Machine-learning estimates, not calculations

{"compound": "CuPd(110) on La2SiO5(100) (X1 oxyorthosilicate structure)", "method": "surrogate r2SCAN+rVV10", "remark": "this method failed a lab check: a work of adhesion's change between two substrates", "work of separation [J/m²]": 1.1}
{"compound": "film of NbAu2(10-10) (P6/mmm) on Nb(100) (Im-3m)", "method": "surrogate r2SCAN+rVV10", "work of separation [J/m²]": 4.34}
{"compound": "film of SrMg2As2(0001) (P-3m1) on Ag3PS4(010) (Pmn21)", "method": "surrogate r2SCAN+rVV10", "work of separation [J/m²]": 0.74}
{"compound": "La(111)/orthorhombic perovskite-structured NaTaO3(001) interface", "method": "surrogate r2SCAN+rVV10", "remark": "this method failed a lab check: a work of adhesion's change between two substrates", "work of separation [J/m²]": 1.52}